crystal & space group & functional & α_direct at λ = 589 nm [per μm] \\
\hline
triclinic As3LaMg6Sn3 & P1 & ML-r2SCAN+rVV10 shifted to the HSE06 gap & 27.0 \\